Machine-learning estimates, not calculations

| crystal | space group | case | functional | migration barrier [eV] |
|---|---|---|---|---|
| ZrO2 | P21/c | Fe migration by the vacancy mechanism, monoclinic, on Zr's site, paired with a vacancy of Zr, charge -5 | surrogate r²SCAN | 2.16 |
| GaP (gallium(III) phosphide) | - | Be hopping between interstitial positions, q=0 | ML-predicted HSE06 | 0.78 |
| 4H-silicon carbide | - | diffusion of the W_{C}-v_{C} complex, q=-1 | ML-predicted r²SCAN | 3.85 |
| ZnSe (zinc(II) selenide) | - | Ga hopping between interstitial positions, q=+1 | ML-estimated r²SCAN | 0.94 |
| diamond-cubic carbon | - | Sb hopping between interstitial positions, q=+1 | ML-r²SCAN | 5.78 |
| InP (indium(III) phosphide) | - | diffusion of the C_{P}-v_{P} complex, q=-2 | ML-predicted HSE06 | 2.13 |
| ZnO (zinc(II) oxide) | - | C hopping between interstitial positions, q=0 | ML-r²SCAN | 1.58 |
| AlN (aluminum nitride) | - | Mn hopping between interstitial positions, q=+2 | ML-estimated r²SCAN | 1.82 |
| fluorite-type calcium fluoride | - | diffusion of the As_{F}-v_{F} complex, q=-1 | ML-predicted r²SCAN | 2.15 |
| corundum aluminium oxide | - | Se hopping between interstitial positions, q=+2 | ML-predicted r²SCAN | 2.45 |
| rutile titania | - | Si hopping between interstitial positions, q=+2 | estimated HSE06 | 1.05 |
| LaAlO3 | R-3c | Pt migration by the interstitial mechanism, rhombohedral, charge +4 | ML-HSE06 | 2.82 |
| Ge (germanium) | - | diffusion of the Nb_{Ge}-v_{Ge} complex, q=-1 | ML-r²SCAN | 1.65 |
| tetragonal strontium titanium oxide | - | diffusion of the P_{O}-v_{O} complex, q=+1 | ML-r²SCAN | 1.77 |
| ZnS | F-43m | Ta migration by the interstitial mechanism, zinc-blende, charge +1 | ML-r²SCAN | 1.18 |
| ordered zinc-blende In₀.₅Ga₀.₅As | - | Hf hopping between interstitial positions, q=+4 | ML-estimated r²SCAN | 1.68 |